Rough figures, taken from calculations and perturbed at random

We ran approximate HSE06 on Si replacing a Hf atom paired with a Ta_Hf substitution in ferroelectric orthorhombic HfO2 and found that its +1/-1 thermodynamic level (from VBM) is 5 eV.